Machine-learning estimates, not calculations

LaZn(100) [Pm3̄m] on top of Ag₃Sn(001) [Pmmn]; estimated r2SCAN+rVV10; interfacial work of separation: 2.06 J/m2
ditantalum nitride (101̄0) [P3̄1m] on top of niobium(110) [Im3̄m]; estimated r2SCAN+rVV10; interfacial work of separation: 4.33 J/m2
V₃Sn(100) [Pm3̄n] on top of YAg(100) [Pm3̄m]; estimated r2SCAN+rVV10; interfacial work of separation: 3.08 J/m2
pentavanadium trisilicide (110) [I4/mcm] on top of tungsten(100) [Im3̄m]; estimated r2SCAN+rVV10; interfacial work of separation: 6.47 J/m2
holmium arsenide (100) [Fm3̄m] on top of platinum manganese (101) [P4/mmm]; estimated r2SCAN+rVV10; interfacial work of separation: 2.18 J/m2
Pm-3m PrB6(111) on Pm-3m CsCl(110); estimated r2SCAN+rVV10 (remark: this method failed a lab check: work of separation); interfacial work of separation: 0.36 J/m2
hafnium(101̄0) [P6₃/mmc] on top of RbTbS₂(101̄1) [R3̄m]; estimated r2SCAN+rVV10 (remark: this method failed a lab check: work of separation); interfacial work of separation: 1.6 J/m2
molybdenum dioxide (100) [P4₂/mnm] on top of Mo₅Ge₃(110) [I4/mcm]; estimated r2SCAN+rVV10; interfacial work of separation: 2.48 J/m2
cadmium(101̄0) [P6₃/mmc] on top of osmium(0001) [P6₃/mmc]; estimated r2SCAN+rVV10; interfacial work of separation: 2.66 J/m2
CuAu(101) on KCl(001) (rock salt structure); estimated r2SCAN+rVV10 (remark: this method failed a lab check: a work of adhesion's change between two substrates); interfacial work of separation: 0.39 J/m2
PtSn₂(110) [Fm3̄m] on top of Ca₂AsI(101̄4) [R3̄m]; estimated r2SCAN+rVV10 (remark: this method failed a lab check: work of separation); interfacial work of separation: 0.71 J/m2
Fm-3m Al(111) on P63mc BeO(11-20); estimated r2SCAN+rVV10 (remark: this method failed a lab check: work of separation); interfacial work of separation: 0.44 J/m2
Pbcn FeAl3Si2(100) on I41/amd Sn(100); estimated r2SCAN+rVV10; interfacial work of separation: 1.28 J/m2
NbPd₃(101) [I4/mmm] on top of sodium antimonide (101̄0) [P6₃/mmc]; estimated r2SCAN+rVV10 (remark: this method failed a lab check: work of separation); interfacial work of separation: 1.55 J/m2
selenium(101̄0) [P3₁21] on top of boron subphosphide (101̄1) [R3̄m]; estimated r2SCAN+rVV10; interfacial work of separation: 2.36 J/m2
technetium(0001) [P6₃/mmc] on top of gallium nitride (111)A [F4̄3m]; estimated r2SCAN+rVV10 (remark: this method failed a lab check: work of separation); interfacial work of separation: 4 J/m2
Pm-3m BaNbO3(110) on I-42m Cu2ZnSiTe4(103); estimated r2SCAN+rVV10 (remark: this method failed a lab check: work of separation); interfacial work of separation: 0.93 J/m2
R3m RbIO3(11-20) on R-3m TlBiTe2(10-14); estimated r2SCAN+rVV10; interfacial work of separation: 0.37 J/m2
argon(100) [Fm3̄m] on top of Sr₃SiO(010) [Pnma]; estimated r2SCAN+rVV10; interfacial work of separation: 0.14 J/m2
hafnium disilicide (101)/CuPd(110) interface; estimated r2SCAN+rVV10 (remark: this method has passed no lab check, and failed one on pairs that react); interfacial work of separation: 3.45 J/m2
PaAs(100) [Fm3̄m] on top of Y₃Ge₅(011) [Fdd2]; estimated r2SCAN+rVV10; interfacial work of separation: 1.56 J/m2
6H SiC(0001)A on P63mc AlN(0001)A; estimated r2SCAN+rVV10; interfacial work of separation: 4.85 J/m2
Pnma SrRuO3(010) on Fm-3m BaTe(100); estimated r2SCAN+rVV10 (remark: this method failed a lab check: work of separation); interfacial work of separation: 0.99 J/m2
Ir₂Si(001) [Pnma] on top of indium fluoride (101̄4) [R3̄c]; estimated r2SCAN+rVV10 (remark: this method failed a lab check: work of separation); interfacial work of separation: 1.47 J/m2